Neural-network predictions for real and hypothetical materials (not first-principles results).

triclinic C13H9Cl2N5OS2 (P-1); ML-r²SCAN; high-frequency dielectric constant ε∞ 3.25
monoclinic CsCaPSe4 (P21/m); ML-r²SCAN; optical dielectric constant calculated with r2SCAN 4.52